Estimated by a model fitted to DFT

estimated r2SCAN+rVV10 gives Cu2CdGeSe4 (103)/K2SO4 (100) a work per unit area to separate the interface into two free surfaces of 0.33 J/m2.
estimated r2SCAN+rVV10 predicts that SrSn (001)/PtCoO2 (0001) has a work per unit area to separate the interface into two free surfaces of 3.37 J/m2.
estimated r2SCAN+rVV10 gives Fm-3m Ir(111) on Pmn21 AgCd2GaS4(100) (remark: this method failed a lab check: work of separation) a work per unit area to separate the interface into two free surfaces of 1.79 J/m2.
estimated r2SCAN+rVV10 predicts that cubic CsPbBr3 (100)/Cu2CdSiTe4 (001) has a work per unit area to separate the interface into two free surfaces of 0.36 J/m2.
estimated r2SCAN+rVV10 predicts that AlB2 (0001)/Ba2TiO4 (010) (remark: this method failed a lab check: work of separation) has a work per unit area to separate the interface into two free surfaces of 0.93 J/m2.
estimated r2SCAN+rVV10 predicts that LaOF (001)/Sr2Nb2O7 (010) has a work per unit area to separate the interface into two free surfaces of 0.91 J/m2.
estimated r2SCAN+rVV10 gives ZnO (10-10)/RhF3 (01-12) a work per unit area to separate the interface into two free surfaces of 1.41 J/m2.
estimated r2SCAN+rVV10 predicts that YB2 (10-11)/SrCaGe (001) (remark: this method failed a lab check: work of separation) has a work per unit area to separate the interface into two free surfaces of 1.21 J/m2.
estimated r2SCAN+rVV10 predicts that TmTl (111)/WS2 (0001) (remark: this method failed a lab check: work of separation) has a work per unit area to separate the interface into two free surfaces of 1.31 J/m2.
estimated r2SCAN+rVV10 gives Sn-terminated 211 MAX-structured Zr2SnC (0001) covered by NiAl (110) (remark: this method has passed no lab check, and failed one on pairs that react) a reversible work per unit area to separate the interface into two free surfaces of 2.35 J/m2.
estimated r2SCAN+rVV10 gives YIr2 (100)/Mo (111) a work per unit area to separate the interface into two free surfaces of 4.34 J/m2.
estimated r2SCAN+rVV10 predicts that La(111) on ZrN(110) (rock salt structure) (remark: this method has passed no lab check, and failed one on pairs that react) has a reversible work per unit area to separate the interface into two free surfaces of 2.94 J/m2.
estimated r2SCAN+rVV10 predicts that Ca (100)/LiOH (001) (remark: this method failed a lab check: work of separation) has a work per unit area to separate the interface into two free surfaces of 0.56 J/m2.
estimated r2SCAN+rVV10 predicts that Hf3AlN (010)/YZn (111) has a work per unit area to separate the interface into two free surfaces of 3.2 J/m2.
estimated r2SCAN+rVV10 predicts that Pm-3m TmMg(100) on Ima2 Sr2In2O5(100) (remark: this method failed a lab check: work of separation) has a work per unit area to separate the interface into two free surfaces of 4.34 J/m2.
estimated r2SCAN+rVV10 gives MgPdF6 (01-12)/rhombohedral LaAlO3 (0001) a work per unit area to separate the interface into two free surfaces of 0.99 J/m2.
estimated r2SCAN+rVV10 predicts that Pt3Ge (211)/Sc2Si2O7 (110) (remark: this method failed a lab check: work of separation) has a work per unit area to separate the interface into two free surfaces of 0.84 J/m2.
estimated r2SCAN+rVV10 predicts that NbC (100)/cubic La (110) has a work per unit area to separate the interface into two free surfaces of 2.29 J/m2.
estimated r2SCAN+rVV10 gives P-6m2 MoP(10-11) on Pm-3m Na3OCl(110) (remark: this method failed a lab check: work of separation) a work per unit area to separate the interface into two free surfaces of 1.18 J/m2.
estimated r2SCAN+rVV10 gives Ir4Si5 (001)/Li3PO4 (100) (remark: this method failed a lab check: work of separation) a work per unit area to separate the interface into two free surfaces of 0.63 J/m2.
estimated r2SCAN+rVV10 predicts that Pnma PtGe(001) on I-42d ZnGeAs2(100) (remark: this method failed a lab check: work of separation) has a work per unit area to separate the interface into two free surfaces of 1.52 J/m2.
estimated r2SCAN+rVV10 predicts that I41/amd Sn(110) on I41/amd CaCrO4(110) (remark: this method failed a lab check: work of separation) has a work per unit area to separate the interface into two free surfaces of 0.45 J/m2.
estimated r2SCAN+rVV10 predicts that Ca3SiO (001)/Ar (111) has a work per unit area to separate the interface into two free surfaces of 0.18 J/m2.
estimated r2SCAN+rVV10 gives Pm-3m LaZn(100) on P4mm BaTiO3(100) (remark: this method failed a lab check: work of separation) a work per unit area to separate the interface into two free surfaces of 3.06 J/m2.